Task: estimate the ML-r2SCAN result for rhombohedral ordered PbSe₀.₅S₀.₅ (R-3m).
Answer: elastic shear modulus 31 GPa